1. Na5 O4 Tl1 (11-1) surface (space group No. 12): ML-r2SCAN E_vac − E_VBM 3.7 eV
2. Ba5 I5 Se1 (space group No. 12): ML-r2SCAN+rVV10 estimated band gap 0.0 eV
3. H2 O6 V3 (space group No. 12): ML-HSE06 estimated band gap 1.8 eV
4. LiCa2AlAs2Se (space group P2/m), neutral Se vacancy, Se-rich: ML-r2SCAN E_f 5.2 eV
5. SnS2(0001) (P-3m1) on a CaSnO3(001) (Pnma) substrate, lattice match 2: ML-r2SCAN+rVV10 (remark: this method failed a lab check) work of interfacial separation 0.3 J m-2
6. Pt1 S8 Sn3 (space group No. 164): ML-r2SCAN static dielectric constant ε_0 13
7. Na4PdO4 (space group P-1), Er on Pd's site: ML-r2SCAN with HSE06 band edges (remark: further charges may be stable; 4f levels left out) (1+/0) defect level above the top of the valence band 0.7 eV
8. Ga1 Mg6 Na1 O8 (space group No. 225), point defect H_i: ML-r2SCAN with HSE06 band edges (remark: further charges may be stable) (1+/0) defect level above the top of the valence band 5.0 eV